Estimated by a model fitted to DFT

zincite (ZnO), single Cr interstitial adjacent to the Zn interstitial; ML-HSE06; energy released by the reaction Cr_i(+1) + Zn_i(+2) → Cr_i–Zn_i(+3): -0.59 eV
4H-SiC, extra K atom between lattice sites in the first coordination shell of P at a site normally held by Si; ML-predicted HSE06; binding energy (positive if they attract) (between neutral defects): 0.26 eV
quartz-type GeO2, first-neighbour pair formed by Nb on the Ge sublattice and one Ti atom in place of a host Ge atom; surrogate HSE06; charge-neutral pair binding energy: 0.21 eV
zinc-blende GaAs, complex of phosphorus at a gallium site and rhenium replacing a gallium atom; ML-estimated HSE06; binding energy (positive if they attract) (Fermi level at the conduction band's bottom): 0.32 eV
bixbyite In2O3, Mo on the In site next to a Re_In substitution; estimated HSE06; energy released by the reaction Mo_In(+1) + Re_In(+1) → Mo_In–Re_In(+2): 0.04 eV
theta-Al2O3, nearest-neighbor pair of tantalum on the aluminum site and tin on the aluminum site; ML-estimated HSE06; pair binding energy (Sn_Al(-1) + Ta_Al(+1) → Sn_Al–Ta_Al(0)): 1.29 eV
HfZrO4 (space group Pc), vacant zirconium site paired with a F_i interstitial, an ordered alloy; ML-estimated HSE06; binding energy (positive if they attract) (Fermi level at the host's own trapped hole's level): 1.57 eV
silicon, Ag_Si-Sn_Si complex; estimated HSE06; binding energy with the Fermi level at mid-gap: 0.29 eV
diamond-cubic Ge, nearest-neighbour pair of Cl at an interstitial site and the C_i defect; ML-HSE06; binding energy of the neutral pair: 1.58 eV
monoclinic HfO2 (space group P21/c), Ca on Hf's site next to interstitial N; ML-estimated HSE06; neutral-state association energy: 3.77 eV
bixbyite Sc2O3, nearest-neighbour configuration of Ge at a site normally held by Sc and the Mg-on-Sc substitution; ML-estimated HSE06; binding energy of the 0 complex: 0.38 eV
α-quartz SiO2 (space group P3221), Zr on Si's site next to interstitial vanadium (V, which isn't a vacancy); ML-estimated HSE06; complex binding energy (positive = bound) for Zr_{Si}× + vanadium_{i}′ → (Zr_{Si}-vanadium_{i})′: 1.11 eV